Formula  Method  Remark  Formation energy [eV/atom]
amorphous Ag64S23Ge13 oxide  ML-r2SCAN+rVV10  a learned potential made the glass  -1.23
melt-quenched amorphous hafnium aluminum germanium oxynitride (Al/(Hf+Al+Ge) = 0.38, Ge/(Hf+Al+Ge) = 0.13, N/(N+O) = 0.28)  ML-r2SCAN+rVV10  a learned potential made the glass  -2.72
melt-quenched amorphous zirconium hafnium silicon oxynitride (Hf/(Zr+Hf+Si) = 0.34, Si/(Zr+Hf+Si) = 0.27, N/(N+O) = 0.5)  ML-r2SCAN+rVV10  a learned potential made the glass  -2.47
melt-quenched amorphous Mg0.55Hf0.45O1.45  ML-r2SCAN+rVV10  a learned potential made the glass  -3.36